Surrogate-model predictions

Pt(111)/TbN(100) interface by ML-predicted r2SCAN+rVV10 (remark: this method failed a lab check: work of separation) → work of separation (WoS) 2.72 J/m²
Pt2Si(112)/Bi(0001) interface by ML-predicted r2SCAN+rVV10 → work of separation (WoS) 1.19 J/m²
Fe3O4(100)/Ba2Nb5O9(001) interface by ML-predicted r2SCAN+rVV10 → work of separation (WoS) 2.04 J/m²
Fm-3m Au(111) on Fd-3m LaNi2(100) by ML-predicted r2SCAN+rVV10 → work of separation (WoS) 2.89 J/m²
Ta2AlC(0001)/HfS2(0001) interface by ML-predicted r2SCAN+rVV10 (remark: this method failed a lab check: work of separation) → work of separation (WoS) 1.98 J/m²
Ba2Nb5O9(001)/Li2Se(110) interface by ML-predicted r2SCAN+rVV10 (remark: this method failed a lab check: work of separation) → work of separation (WoS) 0.76 J/m²
hexagonal NbN(10-12)/LaSeF(10-10) interface by ML-predicted r2SCAN+rVV10 (remark: this method failed a lab check: work of separation) → work of separation (WoS) 1.59 J/m²
V(110)/VRh3(110) interface by ML-predicted r2SCAN+rVV10 → work of separation (WoS) 5.27 J/m²
I4/mmm Gd2BiO2(103) on Im-3m Li(110) by ML-predicted r2SCAN+rVV10 → work of separation (WoS) 1.24 J/m²
Ba3As2O8(01-12)/LiBr(100) interface by ML-predicted r2SCAN+rVV10 → work of separation (WoS) 0.71 J/m²
Fe3Si(110)/TbMg(110) interface by ML-predicted r2SCAN+rVV10 → work of separation (WoS) 2.75 J/m²
Sc3InN(100)/LaMg2(100) interface by ML-predicted r2SCAN+rVV10 → work of separation (WoS) 1.92 J/m²
I4/mcm CuAl2(101) on P4/mmm PdHg(111) by ML-predicted r2SCAN+rVV10 → work of separation (WoS) 3.02 J/m²
hexagonal La(0001)/Zr(10-10) interface by ML-predicted r2SCAN+rVV10 → work of separation (WoS) 2.58 J/m²
LaZn5(10-10)/LaOCl(001) interface by ML-predicted r2SCAN+rVV10 (remark: this method failed a lab check: work of separation) → work of separation (WoS) 0.62 J/m²
InAs(110)/CdSnAs2(101) interface by ML-predicted r2SCAN+rVV10 → work of separation (WoS) 0.73 J/m²
TaIr3(111)/K3P(0001) interface by ML-predicted r2SCAN+rVV10 (remark: this method failed a lab check: work of separation) → work of separation (WoS) 1.15 J/m²
TiN(100)/WC(10-11) interface by ML-predicted r2SCAN+rVV10 → work of separation (WoS) 2.78 J/m²
W(110) on Mg-ended MgB2(0001) (aluminium diboride structure) by ML-predicted r2SCAN+rVV10 (remark: this method has passed no lab check, and failed one on pairs that react) → interfacial cleavage energy 3.17 J/m²
HoHg(110)/Ba3W2O9(01-12) interface by ML-predicted r2SCAN+rVV10 (remark: this method failed a lab check: work of separation) → work of separation (WoS) 1.45 J/m²
hexagonal NbN(10-10)/Cu2GeTe3(010) interface by ML-predicted r2SCAN+rVV10 → work of separation (WoS) 0.54 J/m²
SiTe2(10-10)/Ru7B3(0001) interface by ML-predicted r2SCAN+rVV10 → work of separation (WoS) 3.76 J/m²
YGe(111)/PdHg(110) interface by ML-predicted r2SCAN+rVV10 → work of separation (WoS) 1.94 J/m²
rock salt-type HfC(110) with an Al3Sc(111) overlayer by ML-predicted r2SCAN+rVV10 (remark: this method has passed no lab check, and failed one on pairs that react) → interfacial cleavage energy 4 J/m²
Nb3Au(100)/TiAl3(112) interface by ML-predicted r2SCAN+rVV10 → work of separation (WoS) 4.04 J/m²
ScAl3(110)/NdRhO3(001) interface by ML-predicted r2SCAN+rVV10 (remark: this method failed a lab check: work of separation) → work of separation (WoS) 4.47 J/m²
Hf3Ge2(111)/HfRu(100) interface by ML-predicted r2SCAN+rVV10 → work of separation (WoS) 4.95 J/m²
Zr2Si(101)/LuIr2(100) interface by ML-predicted r2SCAN+rVV10 → work of separation (WoS) 4.59 J/m²
P63/mmc Ti(10-10) on P42/mnm RuO2(101) by ML-predicted r2SCAN+rVV10 → work of separation (WoS) 7.23 J/m²
AlB2-type YSi2(11-20)/KI(110) interface by ML-predicted r2SCAN+rVV10 (remark: this method failed a lab check: work of separation) → work of separation (WoS) 0.44 J/m²
RuB2(001)/CaCd2Sb2(01-11) interface by ML-predicted r2SCAN+rVV10 (remark: this method failed a lab check: work of separation) → work of separation (WoS) 2.09 J/m²
ZrN(100)/Ni5Ge3(100) interface by ML-predicted r2SCAN+rVV10 → work of separation (WoS) 3.14 J/m²